ML-DFT-r2SCAN gives orthorhombic Ho2RuB6 (space group Pbam, #55) a phonon-limited resistivity at 300 K of 44 μΩ cm.

ML-DFT-r2SCAN gives orthorhombic TbPtGa2 (space group Cmcm, #63) a phonon-limited resistivity at 300 K of 24 μΩ cm.